Formula & Space group & Case & Theory & Remark & Result \\
\hline
tetragonal RhMnHfSi₂ & I4̄m2 & - & ML-r²SCAN & - & estimated Eg 0.00 eV \\
trigonal Ba₁₂Te₈Se₂₁O₇ & P3̄m1 & - & ML-r²SCAN & - & electron effective mass m* 0.57 mₑ \\
glassy CNSe (atomic ratio C:N:Se = 81:9:10, ρ = 2.129 g/cm³) & - & - & ML-r2SCAN+rVV10 & a learned potential made the glass & ΔEf 0.37 eV per atom \\
monoclinic ZnCo₄Mn & C2/m & - & ML-r²SCAN & - & ħω_p 5.35 eV \\
monoclinic Y₂La₈Ba₉Ge₃S₂₀(112̄) surface & Cm & from the bulk band edges & ML-r2SCAN+rVV10 & - & VBM depth below vacuum 3.20 eV \\
tetragonal Al₂Ga₉In(001) surface & P4/mmm & - & ML-r²SCAN & - & surface formation energy 0.47 J m⁻² \\
BaIn2Bi & Cmcm & - & ML-r²SCAN & - & enthalpy of formation -0.57 eV per atom \\
ErH₂/β-Ga₂O₃(001) stack & - & - & ML-r2SCAN with HSE06 band edges & this method failed a lab check; 4f levels left out & Schottky barrier to the conduction band -0.14 eV \\
monoclinic HgSrB₈O₁₄ & Pm & - & ML-r²SCAN & - & estimated Eg 3.17 eV \\
cubic Tc₂ScPa(100) surface & Fm3̄m & - & ML-r2SCAN+rVV10 & - & WF 3.39 eV \\
Nb₂Se₉(010) on BaSnO₃(100) & - & - & ML-r2SCAN+rVV10 with HSE06 band edges & - & VBM of Nb₂Se₉ relative to BaSnO₃ 1.83 eV \\
amorphous Mg55W17P15Mo13 & - & - & ML-r²SCAN & a learned potential made the glass & density ρ 5.25 g/cc \\
amorphous Si73Sr27 oxynitride with 11% N & - & - & ML-HSE06 & a learned potential made the glass & estimated band gap Eg including band-tail states 4.65 eV \\
hexagonal yttrium & P6₃/mmc & gallium dissolved at low concentration & ML-r²SCAN & - & solution energy relative to the elemental solute -0.95 eV \\
amorphous Ta60S40 oxynitride with 38% N & - & - & ML-r²SCAN & a learned potential made the glass & estimated band gap Eg including band-tail states 2.25 eV \\
amorphous Al57Si38Hf5 oxide & - & - & ML-r2SCAN+rVV10 & a learned potential made the glass & ΔEf -3.12 eV per atom \\
trigonal Si₄B₁₂O₁₃ & P3̄m1 & - & ML-r²SCAN & - & enthalpy of formation -1.90 eV per atom \\
YCuSn & P-4 & - & ML-r²SCAN & - & bulk modulus B0 81 GPa \\
Al2VTe4 & P-3m1 & - & ML-r2SCAN+rVV10 & - & bulk modulus B0 30.1 GPa \\
tetragonal AlCuNi₆ & P4/mmm & - & ML-r²SCAN & - & enthalpy of formation -0.18 eV per atom \\
cubic AlCu₇ & Fm3̄m & Al–Cu exchange defect, charge: 0 & ML-r²SCAN & - & formation energy of a pair of neighbouring anti-site defects 0.02 eV \\
triclinic NpTh₃Sr₃N₈ & P1 & - & ML-r²SCAN & - & hole eff. mass 6.7 mₑ \\
film of Hf₀.₆Ti₀.₄O₁.₄₅N₀.₃₆ on Ge & - & - & ML-r2SCAN with hybrid band edges & a learned potential made the glass; this method failed a lab check & CBM of Hf₀.₆Ti₀.₄O₁.₄₅N₀.₃₆ relative to Ge 1.40 eV \\
amorphous Sb99Ti1 oxynitride with 37% N & - & - & ML-r²SCAN & a learned potential made the glass & formation energy E_f -1.11 eV per atom \\